Surrogate-model predictions for real and hypothetical materials (not first-principles results).

ML-DD-RSH-CAM predicts that Sn_Sb in Sb2Te3 [P-1] (remark: further charges may be stable) has a transition level above valence band (+1/0) of 0.14 eV.